Surrogate-model predictions

compound  theory  remark  ideal work of separation [J m⁻²]
NaCl-type NdTe(100) deposited on tetragonal Cu2ZnGeS4(110)  estimated r2SCAN+rVV10  this method failed a lab check: work of separation  0.95